Surrogate-model predictions

surrogate r2SCAN+rVV10 predicts that Au (111) deposited on B-terminated ScB2 (11−21) (aluminium diboride structure) (remark: this method has passed no lab check, and failed one on pairs that react) has a work of separation of 2.91 J/m².

surrogate r2SCAN+rVV10 gives GdSb (100)/VP (10-10) a work of separation of 1.76 J/m².

surrogate r2SCAN+rVV10 predicts that MgBr2 (0001)/TlBiTe2 (0001) has a work of separation of 0.18 J/m².

surrogate r2SCAN+rVV10 gives WC (11-20)/CaNb2O6 (100) (remark: this method failed a lab check: work of separation) a work of separation of 1.4 J/m².

surrogate r2SCAN+rVV10 gives Pm-3m LaCd(111) on P63/mmc Na3Sb(10-10) (remark: this method failed a lab check: work of separation) a work of separation of 0.96 J/m².

surrogate r2SCAN+rVV10 predicts that I4mm Pb2ZrTiO6(110) [perovskite (100)] on Cmcm Sr2Ta2O7(010) has a work of separation of 1.3 J/m².

surrogate r2SCAN+rVV10 gives Cu (100)/Ge2ON2 (010) (remark: this method failed a lab check: work of separation) a work of separation of 2 J/m².

surrogate r2SCAN+rVV10 gives WC (10-10)/BaSrTi2O6 (110) [perovskite (100)] (remark: this method failed a lab check: work of separation) a work of separation of 1.24 J/m².